## Co in Pd at 650 K
ML-r2SCAN meta-GGA results
free energy change per solute atom on segregation from the bulk to grain boundaries: -0.17 eV

## In2Bi6SeS3 [C2/m]
ML-r2SCAN meta-GGA results
bulk resistivity at room temperature: 94 uOhm cm

## NaEuP2O7 [P21/c]
ML-PBE0 results
static dielectric constant: 8.0

## Pt3Sn(111)/monolayer ZrS2 junction
ML-r2SCAN+rVV10 results
energy per unit area to separate the interface into unrelaxed slabs: 1.05 J m⁻²